thortveitite-type In2Si2O7, In-site Mg by ML-r²SCAN with HSE06 band edges (remark: further charges may be stable) => (0/1−) CTL above the VBM 1.64 eV